Estimated by a model fitted to DFT

tetragonal ZrSiS (001) on a cubic GaAs (100) substrate was studied in ML-estimated r2SCAN+rVV10 (remark: this method failed a lab check: work of separation), where its separation work equals 0.4 J/m^2.
hexagonal Sr (101̄0) on a tetragonal RuIn₃ (001) substrate was studied in ML-estimated r2SCAN+rVV10 (remark: this method failed a lab check: work of separation), where its separation work equals 1.8 J/m^2.
Within ML-estimated r2SCAN+rVV10, P3121 BaZnO2(10-10) on I41/amd ScPO4(100) is found to have a separation work of 1.5 J/m^2.
Within ML-estimated r2SCAN+rVV10, P4/mbm V3B2(100) on Fm-3m ErAs(100) is found to have a separation work of 2.8 J/m^2.
Within ML-estimated r2SCAN+rVV10, scheelite-type CaWO₄ (001) on a cubic GaP (100) substrate is found to have a separation work of 0.8 J/m^2.
hexagonal Mg (0001) on a rhombohedral NaInSe₂ (112̄0) substrate was studied in ML-estimated r2SCAN+rVV10 (remark: this method failed a lab check: work of separation), where its separation work equals 1 J/m^2.
β-Co (100) on a hexagonal NaO (101̄0) substrate was studied in ML-estimated r2SCAN+rVV10 (remark: this method failed a lab check: work of separation), where its separation work equals 1.8 J/m^2.
hexagonal ZrNi₃ (101̄0) on an orthorhombic Ni₃B (001) substrate was studied in ML-estimated r2SCAN+rVV10, where its separation work equals 4.9 J/m^2.
Within ML-estimated r2SCAN+rVV10, cubic ScAl₃ (110) on an orthorhombic Cr₃C₂ (100) substrate is found to have a separation work of 3.6 J/m^2.
Fm-3m Au(110) on Fddd Sc2Te3(001) was studied in ML-estimated r2SCAN+rVV10 (remark: this method failed a lab check: work of separation), where its separation work equals 1.2 J/m^2.
P31c Si3N4(10-10) on Cmcm Sr2Ta2O7(010) was studied in ML-estimated r2SCAN+rVV10, where its separation work equals 1.9 J/m^2.
Within ML-estimated r2SCAN+rVV10, B2 NdCd (110) on a tetragonal AgAlS₂ (110) substrate (remark: this method failed a lab check: work of separation) is found to have a separation work of 1.5 J/m^2.
Within ML-estimated r2SCAN+rVV10, tetragonal ZrS (001) on a cubic BaF₂ (111) substrate (remark: this method failed a lab check: work of separation) is found to have a separation work of 0.8 J/m^2.
tetragonal CdSiAs₂ (110) on an orthorhombic MgB₄ (001) substrate was studied in ML-estimated r2SCAN+rVV10, where its separation work equals 1.8 J/m^2.
body-centered cubic Ta (110) on a cubic ZnGa₂O₄ (100) substrate was studied in ML-estimated r2SCAN+rVV10 (remark: this method failed a lab check: work of separation), where its separation work equals 3.7 J/m^2.
Within ML-estimated r2SCAN+rVV10, body-centered cubic W (110) on a hexagonal YSi₂ (112̄0) substrate is found to have a separation work of 3.5 J/m^2.
tetragonal Si₃Ge (210) [diamond structure (310)] on a tetragonal GeO₂ (100) substrate was studied in ML-estimated r2SCAN+rVV10, where its separation work equals 1.2 J/m^2.
Within ML-estimated r2SCAN+rVV10, Pm-3m HoTl(100) on P63/mmc Ti2AlN(0001) is found to have a separation work of 3.3 J/m^2.
trigonal Ag₂F (011̄1) on a hexagonal WC (101̄1) substrate was studied in ML-estimated r2SCAN+rVV10, where its separation work equals 2.6 J/m^2.
trigonal GeO₂ (101̄0) on a TiO₂ (101) [I4₁/amd] substrate was studied in ML-estimated r2SCAN+rVV10, where its separation work equals 2.1 J/m^2.
Within ML-estimated r2SCAN+rVV10, cubic Si (100) on a tetragonal ZnGa₂S₄ (100) substrate is found to have a separation work of 1.6 J/m^2.
the Cu₃Au (111)–Nb₂O₅ (110) interface was studied in ML-estimated r2SCAN+rVV10 (remark: this method failed a lab check: a work of adhesion's change between two substrates), where its ideal work of separation (W_sep) equals 0.9 J/m^2.
Within ML-estimated r2SCAN+rVV10, P-3m1 MgI2(0001) on Pca21 HfO2(100) is found to have a separation work of 0.3 J/m^2.
Within ML-estimated r2SCAN+rVV10, hexagonal Nb₃Se₄ (101̄0) on a CsCl-type HoRh (100) substrate is found to have a separation work of 2.4 J/m^2.
Within ML-estimated r2SCAN+rVV10, R-3 CaSnO3(01-12) on Pnma SrHfO3(101) is found to have a separation work of 2.4 J/m^2.
Within ML-estimated r2SCAN+rVV10, cubic HfRu (110) on a hexagonal Ta₃AlC₂ (0001) substrate is found to have a separation work of 4.7 J/m^2.
tetragonal MoO₂ (101) on a body-centered cubic V (110) substrate was studied in ML-estimated r2SCAN+rVV10, where its separation work equals 4.6 J/m^2.
cubic Ge (110) on an orthorhombic Pb₂OClF (010) substrate was studied in ML-estimated r2SCAN+rVV10, where its separation work equals 0.6 J/m^2.
Within ML-estimated r2SCAN+rVV10, I4/mmm Pt2Si(101) on R-3m NaHoS2(0001) (remark: this method failed a lab check: work of separation) is found to have a separation work of 0.9 J/m^2.
Within ML-estimated r2SCAN+rVV10, cubic TaC (100) on a full-Heusler Co₂MnGe (100) substrate is found to have a separation work of 3.5 J/m^2.
Cmcm SrSn(010) on Pm-3m AuZn(110) was studied in ML-estimated r2SCAN+rVV10, where its separation work equals 1.4 J/m^2.
Within ML-estimated r2SCAN+rVV10, α-Co₂Si (101) on a NaCl-type LiI (110) substrate (remark: this method failed a lab check: work of separation) is found to have a separation work of 0.9 J/m^2.